# Predictions of a model fitted to DFT for real and hypothetical materials

When Na2PrAlSe4 (sodium praseodymium aluminum selenide) (space group I-42m, tetragonal) is calculated with ML-r2SCAN, the formation energy from the elements is -1.54 eV/atom.